Q: What does ML-r2SCAN+D3 give for amorphous As33Se67 (remark: a learned potential made the glass)?
A: The predicted gap without tail states is 1.66 eV.

Q: What does an ML model of a learned potential give for amorphous silicon magnesium aluminum oxide (Mg/(Si+Mg+Al) = 0.37, Al/(Si+Mg+Al) = 0.2)?
A: The density is 2.60 g/cm³.

Task: estimate the ML-DFT (r2SCAN) result for a MoNi electrode on Al2O3 (remark: a learned potential made the glass; this method failed a lab check).
Answer: effective work function 4.29 eV

Task: estimate the ML-HSE06 with spin–orbit coupling result for the junction between InGaAs (In fraction 0.875) and InAlAs (In fraction 0.75), coherently strained to (001)-oriented In0.375Al0.625As (remark: this method failed a lab check).
Answer: electron barrier from the first layer into the second 0.34 eV

Task: estimate the ML-hybrid DFT (HSE06) result for the Li vacancy (V_Li) in Li2ZnSnS4 (I-4, tetragonal) (remark: further charges may be stable).
Answer: transition level above valence band (0/-1) 0.71 eV

Q: What does ML-r2SCAN+rVV10 give for Cs2MnO2 (Ibam, orthorhombic)?
A: The shear modulus is 9.1 GPa.

Q: What does ML-DFT (r2SCAN) give for amorphous silicon lanthanum tantalum oxide (La/(Si+La+Ta) = 0.21, Ta/(Si+La+Ta) = 0.09) (remark: a learned potential made the glass)?
A: The formation energy is -3.09 eV/atom.

Task: estimate the ML-hybrid DFT (HSE06) result for Sr2FeInO3S (101) (P4/nmm, tetragonal) (from the bulk band edges).
Answer: ionization potential 3.81 eV

Q: What does ML-DFT (r2SCAN) give for Cd4B2S6O25 (P-3, trigonal) (remark: without LO-TO splitting)?
A: The highest zone-center phonon is 1383 cm-1.

Task: estimate the ML-DFT (r2SCAN) result for TlTb2CuS4 (131) (Cmcm, orthorhombic) (from the bulk band edges) (remark: 4f levels left out).
Answer: ionization potential 4.61 eV

Q: What does ML-DFT (r2SCAN) give for a largely disordered Al3Ti electrode on Al2O3, with 2 O/nm² at the interface (remark: a learned potential made the glass)?
A: The unrelaxed work of separation is 2.02 J/m².

Task: estimate the ML-DFT (r2SCAN) result for ScZr2Ni3 (P4/mmm, tetragonal).
Answer: plasma frequency 4.95 eV

Q: What does ML-DFT (r2SCAN) give for Y2PdCuAl4 (011) (Amm2, orthorhombic)?
A: The work function is 3.45 eV.

Q: What does ML-r2SCAN+rVV10 with HSE06 band edges give for scheelite-structured CaMoO4(112) with an Os(0001) overlayer?
A: The electron barrier is 0.94 eV.

Q: What does an ML model of the study of adsorption in HSE06 (starting from r2SCAN+rVV10's structures) give for Sc4AsPS2 (10-2) (P2/m, monoclinic)?
A: The adsorption energy of O by HSE06 is -0.29 eV.

Q: What does ML-DFT (r2SCAN) give for SrNb3Cl3F6 (C2/m)?
A: The shear modulus is 12.2 GPa.

Q: What does ML-r2SCAN+rVV10 give for a dilute Mn solute in C (P63/mmc)?
A: The heat of solution from its element is 5.04 eV.

Q: What does ML-r2SCAN, quasi-harmonic to first order give for NaY(CN2)2 (Pbcn, orthorhombic)?
A: The mean linear thermal expansion at 300 K by r2SCAN is 13.1 10⁻⁶/K.

Q: What does ML-DFT (r2SCAN) give for U2Al9Fe2C10 (P-3m1)?
A: The shear modulus is 114 GPa.

Task: estimate the ML-DFT (r2SCAN) result for NaDyGeS4 (Pnma, orthorhombic).
Answer: hole mass 1.24 m_e

Task: estimate the ML-r2SCAN+rVV10 result for SrSe (001) (P212121, orthorhombic) (from the bulk band edges).
Answer: ionization potential 4.69 eV

Q: What does ML-DFT (r2SCAN) give for Ag3HgVO4 (110) (P1, triclinic)?
A: The surface energy is 0.41 J/m2.

Task: estimate the ML-DFT (r2SCAN) result for IrPd5Al6 (Immm, orthorhombic).
Answer: shear modulus 56 GPa

Q: What does ML-DFT (r2SCAN) give for LaPt2Al (Pnma, orthorhombic)?
A: The formation energy is -1.20 eV/atom.

Q: What does ML-DFT (r2SCAN) give for LaCu5 (P6/mmm, hexagonal)?
A: The bulk modulus is 108 GPa.

Q: What does ML-r2SCAN+rVV10 with HSE06 band edges give for Th3Sb4(110) covered by MoP(10-10) (remark: this method failed a lab check)?
A: The electron barrier is -0.16 eV.

Task: estimate the ML-r2SCAN+rVV10 result for bilayer BiAgP2S6 (remark: this method failed a lab check).
Answer: work of separation 0.260 J/m²

Task: estimate the ML-DFT (r2SCAN) result for amorphous SiO2/HfO2 with a dipole layer of Sn oxide (10.9×10¹⁴ cations/cm²) (remark: a learned potential made the glass; this method failed a lab check; the HfO2 is largely crystalline).
Answer: threshold shift -0.016 V

Q: What does ML-RPBE give for La2Zn5Sn3 (001) (Cmmm, orthorhombic)?
A: The adsorption energy of N by RPBE is -0.09 eV.

Q: What does ML-r2SCAN+rVV10 give for La6Ge2PTe3 (110) (Imma, orthorhombic)?
A: The surface energy is 0.79 J/m2.

Q: What does ML-DFT (r2SCAN) give for MgZn2UO6 (R3, rhombohedral)?
A: The electron effective mass is 22.7 m_e.

Q: What does ML-r2SCAN+rVV10 with HSE06 band edges give for orthorhombic perovskite-structured YAlO3(001) with a CuZn(110) overlayer?
A: The electron barrier is 3.48 eV.